Approximate values from a learned model for real and hypothetical materials (not calculations).

## AlAs0.1875Sb0.8125/In0.125Al0.875As0.25Sb0.75 on InAs(001)
ML-HSE06 with spin–orbit coupling results
remark: this method failed a lab check
electron barrier from the first layer into the second: 0.03 eV

## (210) Ni3Sn surface (Pm-3n, no. 223)
ML-r2SCAN results
work function: 4.55 eV

## Sc4IrCu3 (Pmm2, no. 25)
ML-r2SCAN+rVV10 results
energy of formation: -0.46 eV/atom

## Na2Ta6N7 (P-3m1)
ML-r2SCAN results
energy of formation: -1.10 eV/atom

## Ni(111) on Pt2Si(100) (ThH2 structure)
ML-r2SCAN+rVV10 results
remark: this method failed a lab check
work of separation: 3.65 J/m²

## BeAg3TeF9 (R3m)
ML-r2SCAN results
remark: without LO-TO splitting
top optical phonon: 810 cm-1

## (210) LaNi9Si2 surface (I4_1/amd, no. 141)
an ML model of the study of adsorption in HSE06+D4 (starting from r2SCAN's structures) results
adsorption energy of CO by HSE06+D4: -2.52 eV

## amorphous Zr77Al23 oxynitride with 18% N
ML-r2SCAN results
remark: a learned potential made the glass
static dielectric constant: 22.5

## Zr5GaBi (C2/m, no. 12)
ML-r2SCAN results
plasma frequency: 2.41 eV

## a-HoO0.91N0.39 in contact with 4H-SiC
ML-r2SCAN with hybrid band edges results
remark: a learned potential made the glass; this method failed a lab check; 4f levels left out
electron barrier: -0.41 eV

## TlFeSbF6 (P1)
ML-r2SCAN+U and HSE06 results
static permittivity: 13.3

## rubidium aluminum tungstate (RbAlW2O8) (P2/c, no. 13)
ML-r2SCAN results
remark: without LO-TO splitting
top optical phonon: 997 cm-1

## zircon-type TbVO4(100) grown on 4H SiC(0001)A
ML-r2SCAN+rVV10 with HSE06 band edges results
remark: 4f levels left out
valence offset (film less substrate): -2.51 eV

## amorphous MgO on GaSb
ML-r2SCAN with hybrid band edges results
remark: a learned potential made the glass; this method failed a lab check
electron barrier: 1.84 eV

## (110) SrBaSi surface (P4_2nm, no. 102), from the bulk band edges
ML-HSE06 results
ionization energy: 2.40 eV

## amorphous Zn31Sn28Al22In19 oxide
ML-r2SCAN+rVV10 results
remark: a learned potential made the glass
formation energy: -2.03 eV/atom

## MgScTiN3 (C2/m, no. 12)
ML-HSE06 results
estimated band gap: 1.30 eV

## MoSi2(110)/1L-WSe2
ML-r2SCAN+rVV10 with HSE06 band edges results
remark: this method failed a lab check
electron barrier: 0.58 eV

## Hg(PF6)F (P21/c)
ML-r2SCAN+rVV10 results
hole mass: 7.3 m_e

## cubic BaTe(100)/tetragonal InPS4(100) interface
ML-r2SCAN+rVV10 results
remark: this method failed a lab check
work of separation: 0.28 J/m²

## a-Tb0.8Sr0.2O1.02N0.25 in contact with 4H-SiC
ML-r2SCAN with hybrid band edges results
remark: a learned potential made the glass; this method failed a lab check; 4f levels left out
electron barrier: -0.30 eV

## Cu8SnS8 (P-4m2, no. 115)
ML-r2SCAN results
shear modulus: 25.7 GPa

## Ti5PdAl4 (P4/mmm, no. 123)
ML-r2SCAN results
bulk modulus: 125 GPa

## KAsAlTe2S2 (P2_1, no. 4)
ML-r2SCAN results
electronic permittivity by r2SCAN: 5.74